Ru5Al4Ga (space group P4/mmm) by ML-r2SCAN => ħω_p 7.1 eV
Si0.9375Sn0.0625/In0.375Al0.625As on GaAs(110) by ML-HSE06 + SOC (remark: this method failed a lab check) => conduction band offset (In0.375Al0.625As relative to Si0.9375Sn0.0625) 0.4 eV
WSSe monolayer (S side down)/Ag(100) by ML-r2SCAN+rVV10 => unrelaxed work of separation W_sep 0.7 J/m^2
crystalline Ru3Ti in contact with a-HfO2 by ML-r2SCAN (remark: a learned potential made the glass) => unrelaxed work of separation 2.9 J/m^2